All values below are estimates from a machine-learned model of what the named method would give, not calculations or measurements. Some random noise has been added.

For an extra Pt atom between lattice sites at the interface of YIn3 on Si(001) (remark: an idealized interface), the segregation energy expected from ML-estimated r2SCAN is -3.72 eV.
Q: What is the ML-estimated r2SCAN segregation energy (best interface site versus semiconductor bulk, negative values favour pile-up) for Ga occupying one Si site at an interface site in the WGe2/Si(111) stack (remark: an idealized interface)? A: -1.1 eV.
For Bi substituting for Ge at the Ge(110) face beneath a layer of RhSi (remark: an idealized interface), ML-estimated r2SCAN gives the solute segregation energy (energy with the dopant at its preferred interface site less that with it in the semiconductor) as -1.56 eV.
Within the ML-estimated r2SCAN approximation, the segregation energy for an interstitial Pd atom where TiNi meets SiGe(110) (remark: an idealized interface) takes the value about -2.1 eV.
